At the ML-r2SCAN level, CoHf6P2 (space group P-62m, #189) shows a plasma frequency of 3.41 eV.

According to ML-r2SCAN, As2BMo2P4Sc4 (space group P2/m, #10) has a plasma frequency of 2.30 eV.

According to ML-r2SCAN, YScAl2InRh (space group Ima2) has a plasma frequency of 2.83 eV.

At the ML-r2SCAN level, Ba2ZnSi (space group P21/m) shows a plasma frequency of 0.90 eV.

According to ML-r2SCAN, Al4Co2HfSc (space group Amm2, #38) has a plasma frequency of 3.51 eV.

According to ML-r2SCAN, Al3CuLa2 (space group P63/mmc, #194) has a plasma frequency of 3.35 eV.

At the ML-r2SCAN level, Ag8Mg3N3ScSr (space group R3m, #160) shows a plasma frequency of 4.11 eV.

According to ML-r2SCAN, As4Ni2Sr (space group Immm, #71) has a plasma frequency of 3.60 eV.

According to ML-r2SCAN, O3V2Zr8 (space group R-3m, #166) has a plasma energy in r2SCAN of 1.85 eV.

At the ML-r2SCAN level, Sc2RhAu (space group Fm-3m) shows a plasma frequency of 6.16 eV.

According to ML-r2SCAN, Ga3InMg4Sc2 (space group Fm-3m, #225) has a plasma frequency of 3.82 eV.

At the ML-r2SCAN level, ordered Ta0.5Nb0.5S2 (space group R3m, #160) shows a plasma frequency of 2.29 eV.